Neural-network predictions for possibly hypothetical materials (not first-principles results)

## IrPTe [Pbca], germanium-on-phosphorus substitution, Δμ at the growth limit of lowest defect ΔH_f
ML-r²SCAN with HSE06 band edges results
remark: further charges may be stable
formation energy with Fermi level in mid gap: 0.33 eV

## SbP3Se6 [P21/m], Sb vacancy, in the growth that favours it most
ML-r²SCAN+rVV10 with HSE06 band edges results
remark: further charges may be stable
formation energy with Fermi level in mid gap: 0.02 eV

## SrGa₂O₄ [P2₁/c], silicon-on-gallium substitution, Δμ at the growth limit of lowest defect ΔH_f
ML-r²SCAN with HSE06 band edges results
remark: further charges may be stable
formation energy with Fermi level in mid gap: -0.90 eV

## MgSc3GeN5 [Cmc21], Te on N's site, in the growth that favours it most
ML-r²SCAN with HSE06 band edges results
remark: further charges may be stable
formation energy with Fermi level in mid gap: 3.89 eV

## Ba2In5P5 [Pnma], S on P's site, in the growth that favours it most
ML-r²SCAN+rVV10 with HSE06 band edges results
remark: further charges may be stable
formation energy with Fermi level in mid gap: 1.16 eV

## MgCd3S4 [P-43m], Cd on Mg's site, in the growth that favours it most
ML-r²SCAN+rVV10 with HSE06 band edges results
remark: further charges may be stable
formation energy with Fermi level in mid gap: -0.05 eV

## Cs5Nd2Dy3O10 [Pccm], O vacancy, in the growth that favours it most
ML-r²SCAN with HSE06 band edges results
remark: further charges may be stable
formation energy with Fermi level in mid gap: -0.02 eV

## La2O3 [P-3m1], interstitial H
an ML model of the study of a defect (r²SCAN, against HSE06's band edges) results
remark: further charges may be stable
defect's formation energy in mid-gap, under the growth that favours it: 1.00 eV